Machine-learning estimates, not calculations

| formula | symmetry | system | method | remark | result |
|---|---|---|---|---|---|
| AlN | - | interstitial Ti atom with charge +3, wurtzite | estimated r2SCAN | - | migration barrier 2.03 eV |
| HfO2 | Pca21 | nearest-neighbor pair of interstitial oxygen and a nickel atom at an interstitial site | ML-predicted HSE06 | - | energy released by the reaction Ni_i(0) + O_i(-2) → Ni_i–O_i(-2) 0.58 eV |
| ceria (CeO2) | - | 1NN complex of Sr occupying one Ce site with the N_O substitutional defect | ML-predicted HSE06 | - | reaction energy gain for N_O(+4) + Sr_Ce(-2) → N_O–Sr_Ce(+2) 1.67 eV |
| rhombohedral LaAlO3 | - | complex of substitutional cadmium on the lanthanum sublattice and substitutional magnesium on the aluminum sublattice | ML-HSE06 | - | binding energy with the Fermi level at the valence band's top 0.51 eV |
| orthorhombic Si2N2O | - | Zr-on-Si substitution adjacent to Ge at a site normally held by Si | ML-predicted HSE06 | shallow levels aren't counted | location of ε(0/-2) above the valence band edge 4.97 eV |
| diamond | - | complex of Be substituting for C and a Cr_i interstitial | estimated HSE06 | shallow levels aren't counted | ε(+2/+1) above the valence band maximum 0.25 eV |
| α-quartz SiO2 | - | 1NN complex of a single Na interstitial with Li substituting for Si | estimated HSE06 | shallow levels aren't counted | transition level above valence band (+1/0) 1.15 eV |
| 4H-SiC | P63mc | V_Si vacancy next to a Cu interstitial | ML-HSE06 | shallow levels aren't counted | transition level above valence band (+1/0) 0.24 eV |
| zinc-blende InP | F-43m | C_P-Hf_In complex | ML-predicted HSE06 | - | binding energy (positive if they attract) (between neutral defects) 1.77 eV |
| monoclinic Ga2O3 | - | nearest-neighbor pair of a S atom occupying an O site and a P_Ga substitution | ML-predicted HSE06 | shallow levels aren't counted | thermodynamic +2/0 level above the valence band 3.49 eV |
| θ-Al2O3 | C2/m | Mg_Al-Na_i complex | surrogate HSE06 | shallow levels aren't counted | position of the +1/0 level above the VBM 0.15 eV |
| rutile (TiO2) | - | S-on-O substitution next to the Mn_i defect | estimated HSE06 | - | equilibrium binding energy at mid-gap 0.19 eV |
| bcc Nb | - | N interstitial | ML-predicted r2SCAN | - | rate-limiting migration barrier 1.29 eV |
| cubic In2O3 | - | H_i-H_i pair | ML-estimated HSE06 | - | charge-neutral pair binding energy -0.28 eV |
| hexagonal La2O3 | - | Cu on La's site next to interstitial Cl | ML-predicted HSE06 | - | energy lowering upon pairing, Cu_La(0) + Cl_i(+1) → Cu_La–Cl_i(+1) 1.2 eV |
| wurtzite GaN | P63mc | substitutional Ba on the Ga sublattice paired with a Cu interstitial | estimated HSE06 | - | binding energy (positive if they attract) (Ba_Ga(-1) + Cu_i(+1) → Ba_Ga–Cu_i(0)) 0.89 eV |